La9Y7SiTe10 [Cmmm] by ML-r2SCAN+rVV10 => intraband plasma frequency 3.0 eV
Si–Hf–O glass (22.3 at.% Si, 11 at.% Hf and 66.7 at.% O) by ML-r2SCAN+rVV10 (remark: a learned potential made the glass) => mass density (ρ) 4.3 g/cm³
NaGe3SbS5 [Cm] by ML-HSE => predicted band-gap energy 1.7 eV
Nb7Pt [Fm-3m] by ML-GGA-PBEsol => intrinsic resistivity at 300 K 17 μΩ cm
Ga14O20Se [P-1] by ML-r²SCAN => formation energy per atom -2.0 eV atom⁻¹
Si–La–O–N glass (23.8 at.% Si, 14 at.% La, 49.8 at.% O and 12.5 at.% N) by ML-r²SCAN (remark: a learned potential made the glass) => form. energy -2.8 eV atom⁻¹
film of largely disordered ZnTl on a-SiO2 by ML-r²SCAN (remark: a learned potential made the glass) => rigid work of separation 0.1 J m-2
In12Ga11Sn2P23 [Pmm2] by ML-r²SCAN => high-frequency dielectric constant ε_∞ (r2SCAN) 11
Mn2Sn2O5 [P21/c] by ML-r2SCAN+U => shear modulus of elasticity 34 GPa
Na2BiRhPb4Cl16 [P2/m] by ML-r2SCAN and r2SCAN+rVV10 => high-frequency dielectric constant 3.9
GeGa2S4 [Pbam], (110) surface, from the bulk band edges by ML-r2SCAN+rVV10 => ionization potential 5.5 eV
junction between Cd0.5Zn0.5Te and MgTe on a (001) CdTe substrate by ML-HSE06 with spin–orbit coupling (remark: this method failed a lab check) => conduction band offset E_c(MgTe) − E_c(Zn0.5Cd0.5Te) 0.8 eV
C3H9ClN4O7 [P-1] by ML-r2SCAN+rVV10 => hole effective mass m_p* 15 mₑ
Zr12Ni5Al [P3] by ML-r²SCAN => formation energy per atom -0.3 eV atom⁻¹
Rh-doped Cu at 800 K by ML-r²SCAN => free energy of grain boundary segregation -0.1 eV
Ra2TeF2 [I4/mmm], (101) surface by ML-r²SCAN => γ_surf 0.5 J m-2
P6/mmm AlB2(10-12) on P4/nmm SnO(001) by ML-r2SCAN+rVV10 (remark: this method failed a lab check) => W_sep 0.8 J m-2
BeGe2O5 [C2/m] by ML-GGA-PBEsol => high-frequency dielectric constant 3.8
MgIn2IrO6 [R3] by ML-r²SCAN => shear modulus of elasticity 67 GPa
BaSN2 [Cmce], (010) surface by ML-r²SCAN => ionization potential 4.2 eV
amorphous Hf66Lu34 oxynitride with 19% N by ML-r2SCAN with HSE06's shift (remark: a learned potential made the glass; this method failed a lab check) => predicted Tauc band gap 4.0 eV
film of hexagonal CdSe(10-10) on orthorhombic BaCu2S2(101) by ML-r2SCAN+rVV10 with HSE06 band edges => valence band offset E_v(CdSe) − E_v(BaCu2S2) -0.8 eV
Li3LuPtF10 [P-3m1] by ML-r2SCAN0 => high-frequency dielectric constant 2.2
Zn3TeSe2 [Cc], nitrogen at the selenium position, in the growth that favours it most by ML-r2SCAN+rVV10 with HSE06 band edges (remark: further charges may be stable) => defect formation energy with E_F halfway between the VBM and CBM 1.4 eV